Ca4GaCN5(10-1) surface (P21/c), from the bulk band edges
functional: ML-HSE
ionization potential (IP): 3.71 eV

Be15AlSb5O28 (R3m), (01-12) surface, from the bulk band edges
functional: ML-r²SCAN
ionization potential (IP): 6.86 eV